ML estimates for known or invented materials (not simulated directly):

We ran ML-HSE06+SOC on the Al$_{0.5}$Ga$_{0.5}$N–In$_{0.1875}$Al$_{0.5}$Ga$_{0.3125}$N heterointerface grown on AlN(0001) (remark: this method failed a lab check) and found that its hole barrier from Al$_{0.5}$Ga$_{0.5}$N into In$_{0.1875}$Al$_{0.5}$Ga$_{0.3125}$N is -0.4 eV.
When In0.875Ga0.125P/AlAs0.6875Sb0.3125 on InP(001) is calculated with ML-HSE06+SOC (remark: this method failed a lab check), the hole barrier from In$_{0.875}$Ga$_{0.125}$P into AlAs$_{0.6875}$Sb$_{0.3125}$ is -0.3 eV.
When the indium arsenide–Cd$_{0.375}$Mg$_{0.625}$S$_{0.875}$Se$_{0.125}$ heterointerface grown on CdS$_{0.4375}$Se$_{0.5625}$(110) is calculated with ML-HSE06+SOC (remark: this method failed a lab check), the hole barrier from InAs into Cd$_{0.375}$Mg$_{0.625}$S$_{0.875}$Se$_{0.125}$ is 1.7 eV.
We ran ML-HSE06+SOC on the Zn$_{0.1875}$Cd$_{0.8125}$Se–In$_{0.375}$Al$_{0.375}$Ga$_{0.25}$As heterointerface grown on CdSe$_{0.625}$Te$_{0.375}$(110) (remark: this method failed a lab check) and found that its hole barrier from Zn$_{0.1875}$Cd$_{0.8125}$Se into In$_{0.375}$Al$_{0.375}$Ga$_{0.25}$As is -0.8 eV.
We ran ML-HSE06+SOC on the Si$_{0.125}$Ge$_{0.875}$–indium arsenide heterointerface grown on Si$_{0.5}$Ge$_{0.5}$(001) (remark: this method failed a lab check) and found that its hole barrier from Si$_{0.125}$Ge$_{0.875}$ into InAs is 0.1 eV.
We ran ML-HSE06+SOC on the Al$_{0.625}$Ga$_{0.375}$Sb–cadmium selenide heterointerface grown on AlAs(001) (remark: this method failed a lab check) and found that its hole barrier from Al$_{0.625}$Ga$_{0.375}$Sb into CdSe is 1.5 eV.
When the Al$_{0.3125}$Ga$_{0.6875}$Sb–Al$_{0.5}$Ga$_{0.5}$Sb heterointerface grown on InP(001) is calculated with ML-HSE06+SOC (remark: this method failed a lab check), the hole barrier from Al$_{0.3125}$Ga$_{0.6875}$Sb into Al$_{0.5}$Ga$_{0.5}$Sb is 0.1 eV.
We ran ML-HSE06+SOC on the germanium–Si$_{0.875}$Ge$_{0.125}$ heterointerface grown on Ge(110) (remark: this method failed a lab check) and found that its hole barrier from Ge into Si$_{0.875}$Ge$_{0.125}$ is 0.5 eV.
We ran ML-HSE06+SOC on the Si$_{0.875}$Ge$_{0.125}$–GaP$_{0.6875}$Sb$_{0.3125}$ heterointerface grown on Si(001) (remark: this method failed a lab check) and found that its hole barrier from Si$_{0.875}$Ge$_{0.125}$ into GaP$_{0.6875}$Sb$_{0.3125}$ is -0.6 eV.
We ran ML-HSE06+SOC on the In$_{0.4375}$Al$_{0.5625}$As$_{0.875}$P$_{0.125}$–In$_{0.4375}$Al$_{0.5625}$As heterointerface grown on GaAs(110) (remark: this method failed a lab check) and found that its hole barrier from In$_{0.4375}$Al$_{0.5625}$As$_{0.875}$P$_{0.125}$ into In$_{0.4375}$Al$_{0.5625}$As is -0.1 eV.
We ran ML-HSE06+SOC on the Si$_{0.25}$Ge$_{0.75}$–Si$_{0.3125}$Ge$_{0.6875}$ heterointerface grown on GaAs(110) (remark: this method failed a lab check) and found that its hole barrier from Si$_{0.25}$Ge$_{0.75}$ into Si$_{0.3125}$Ge$_{0.6875}$ is 0.0 eV.
When the In$_{0.125}$Ga$_{0.875}$N–gallium arsenide heterointerface grown on GaN(0001) is calculated with ML-HSE06+SOC (remark: this method failed a lab check), the hole barrier from In$_{0.125}$Ga$_{0.875}$N into GaAs is -0.7 eV.
When the Cd$_{0.9375}$Mg$_{0.0625}$S$_{0.125}$Te$_{0.875}$–cadmium telluride heterointerface grown on CdTe(001) is calculated with ML-HSE06+SOC (remark: this method failed a lab check), the hole barrier from Cd$_{0.9375}$Mg$_{0.0625}$S$_{0.125}$Te$_{0.875}$ into CdTe is -0.1 eV.
When the In$_{0.625}$Al$_{0.375}$Sb–In$_{0.75}$Al$_{0.25}$Sb heterointerface grown on Zn$_{0.375}$Cd$_{0.625}$Te(001) is calculated with ML-HSE06+SOC (remark: this method failed a lab check), the hole barrier from In$_{0.625}$Al$_{0.375}$Sb into In$_{0.75}$Al$_{0.25}$Sb is -0.1 eV.
When the In$_{0.0625}$Ga$_{0.9375}$P–In$_{0.1875}$Ga$_{0.8125}$P heterointerface grown on InP(001) is calculated with ML-HSE06+SOC (remark: this method failed a lab check), the hole barrier from In$_{0.0625}$Ga$_{0.9375}$P into In$_{0.1875}$Ga$_{0.8125}$P is 0.1 eV.
When CdSe/InAs0.1875P0.625Sb0.1875 on GaSb(001) is calculated with ML-HSE06+SOC (remark: this method failed a lab check), the hole barrier from CdSe into InAs$_{0.1875}$P$_{0.625}$Sb$_{0.1875}$ is -0.8 eV.
We ran ML-HSE06+SOC on the zinc selenide–GaAs$_{0.875}$Sb$_{0.125}$ heterointerface grown on GaAs(001) (remark: this method failed a lab check) and found that its hole barrier from ZnSe into GaAs$_{0.875}$Sb$_{0.125}$ is -1.1 eV.
We ran ML-HSE06+SOC on Al0.0625Ga0.9375As0.8125P0.1875/In0.0625Al0.9375As on GaAs(001) (remark: this method failed a lab check) and found that its hole barrier from Al$_{0.0625}$Ga$_{0.9375}$As$_{0.8125}$P$_{0.1875}$ into In$_{0.0625}$Al$_{0.9375}$As is 0.4 eV.
We ran ML-HSE06+SOC on the gallium antimonide–Al$_{0.4375}$Ga$_{0.5625}$Sb heterointerface grown on In$_{0.4375}$Al$_{0.5625}$P(001) (remark: this method failed a lab check) and found that its hole barrier from GaSb into Al$_{0.4375}$Ga$_{0.5625}$Sb is 0.2 eV.
When the In$_{0.3125}$Ga$_{0.6875}$As–indium phosphide heterointerface grown on Al$_{0.8125}$Ga$_{0.1875}$As(110) is calculated with ML-HSE06+SOC (remark: this method failed a lab check), the hole barrier from In$_{0.3125}$Ga$_{0.6875}$As into InP is 0.4 eV.
We ran ML-HSE06+SOC on In0.3125Ga0.6875As0.125Sb0.875/AlAs0.3125Sb0.6875 on GaSb(001) (remark: this method failed a lab check) and found that its hole barrier from In$_{0.3125}$Ga$_{0.6875}$As$_{0.125}$Sb$_{0.875}$ into AlAs$_{0.3125}$Sb$_{0.6875}$ is 0.6 eV.
We ran ML-HSE06+SOC on the In$_{0.375}$Ga$_{0.625}$As$_{0.8125}$Sb$_{0.1875}$–GaAs$_{0.5}$Sb$_{0.5}$ heterointerface grown on InP(001) (remark: this method failed a lab check) and found that its hole barrier from In$_{0.375}$Ga$_{0.625}$As$_{0.8125}$Sb$_{0.1875}$ into GaAs$_{0.5}$Sb$_{0.5}$ is -0.2 eV.
We ran ML-HSE06+SOC on the Al$_{0.1875}$Ga$_{0.8125}$N–Mg$_{0.0625}$Zn$_{0.9375}$O heterointerface grown on Al$_{0.625}$Ga$_{0.375}$N(0001) (remark: this method failed a lab check) and found that its hole barrier from Al$_{0.1875}$Ga$_{0.8125}$N into Mg$_{0.0625}$Zn$_{0.9375}$O is -0.2 eV.
We ran ML-HSE06+SOC on the In$_{0.1875}$Al$_{0.8125}$As–In$_{0.5}$Ga$_{0.5}$Sb$_{0.3125}$P$_{0.6875}$ heterointerface grown on InP(110) (remark: this method failed a lab check) and found that its hole barrier from In$_{0.1875}$Al$_{0.8125}$As into In$_{0.5}$Ga$_{0.5}$Sb$_{0.3125}$P$_{0.6875}$ is -0.4 eV.
When the In$_{0.25}$Ga$_{0.75}$As–Si$_{0.34375}$Ge$_{0.5625}$Sn$_{0.09375}$ heterointerface grown on Si$_{0.5}$Ge$_{0.5}$(001) is calculated with ML-HSE06+SOC (remark: this method failed a lab check), the hole barrier from In$_{0.25}$Ga$_{0.75}$As into Si$_{0.34375}$Ge$_{0.5625}$Sn$_{0.09375}$ is -0.3 eV.
When Al0.8125Ga0.1875P0.8125Sb0.1875/Al0.25Ga0.75As on Si(001) is calculated with ML-HSE06+SOC (remark: this method failed a lab check), the hole barrier from Al$_{0.8125}$Ga$_{0.1875}$P$_{0.8125}$Sb$_{0.1875}$ into Al$_{0.25}$Ga$_{0.75}$As is -0.3 eV.
We ran ML-HSE06+SOC on the Si$_{0.375}$Ge$_{0.625}$–Si$_{0.78125}$Ge$_{0.21875}$ heterointerface grown on Si(001) (remark: this method failed a lab check) and found that its hole barrier from Si$_{0.375}$Ge$_{0.625}$ into Si$_{0.78125}$Ge$_{0.21875}$ is 0.4 eV.
When the MgS$_{0.3125}$Te$_{0.6875}$–In$_{0.25}$Al$_{0.75}$As$_{0.625}$Sb$_{0.375}$ heterointerface grown on InP(110) is calculated with ML-HSE06+SOC (remark: this method failed a lab check), the hole barrier from MgS$_{0.3125}$Te$_{0.6875}$ into In$_{0.25}$Al$_{0.75}$As$_{0.625}$Sb$_{0.375}$ is -0.9 eV.
We ran ML-HSE06+SOC on the silicon–In$_{0.25}$Ga$_{0.75}$As heterointerface grown on Si$_{0.25}$Ge$_{0.75}$(001) (remark: this method failed a lab check) and found that its hole barrier from Si into In$_{0.25}$Ga$_{0.75}$As is -0.3 eV.
When the indium arsenide–Al$_{0.9375}$Ga$_{0.0625}$As heterointerface grown on GaSb(001) is calculated with ML-HSE06+SOC (remark: this method failed a lab check), the hole barrier from InAs into Al$_{0.9375}$Ga$_{0.0625}$As is 0.1 eV.
When the In$_{0.8125}$Al$_{0.1875}$As–Al$_{0.875}$Ga$_{0.125}$As$_{0.125}$Sb$_{0.875}$ heterointerface grown on In$_{0.875}$Al$_{0.125}$As(001) is calculated with ML-HSE06+SOC (remark: this method failed a lab check), the hole barrier from In$_{0.8125}$Al$_{0.1875}$As into Al$_{0.875}$Ga$_{0.125}$As$_{0.125}$Sb$_{0.875}$ is -0.3 eV.
We ran ML-HSE06+SOC on the gallium antimonide–Al$_{0.125}$Ga$_{0.875}$N heterointerface grown on Al$_{0.1875}$Ga$_{0.8125}$N(0001) (remark: this method failed a lab check) and found that its hole barrier from GaSb into Al$_{0.125}$Ga$_{0.875}$N is 2.1 eV.